Surrogate-model predictions

rhombohedral Ni3C(10-14)/CsCl-type SmRh(100) junction by ML-r2SCAN+rVV10 → ideal work of separation 4.15 J/m²
Pnma YScO3(001) on R-3m NaLuS2(10-14) by ML-r2SCAN+rVV10 → ideal work of separation 1.07 J/m²
cubic PbS(110)/cubic SrCl2(110) junction by ML-r2SCAN+rVV10 → ideal work of separation 0.41 J/m²
Pbcn FeAl3Si2(100) on C2/m AlNbO4(001) by ML-r2SCAN+rVV10 (remark: this method failed a lab check: work of separation) → ideal work of separation 0.76 J/m²